ML estimates for real and hypothetical materials (not simulated directly).

Q: What does ML-r2SCAN+rVV10 give for amorphous Ta33Ba26Al25Pb16 oxynitride with 55% N (remark: a learned potential made the glass)?
A: The Young's modulus is 72 GPa.

Task: estimate the ML-HSE06 result for AgAsS2O8 [R-3].
Answer: estimated band gap 5.01 eV

Task: estimate the ML-r2SCAN+rVV10 result for Cs2PdS15 [Cc].
Answer: hole mass 6.6 m_e

Q: What does ML-r2SCAN with HSE06 band edges give for PtAl2 on ZnS(001) (remark: this method failed a lab check)?
A: The electron barrier is 1.26 eV.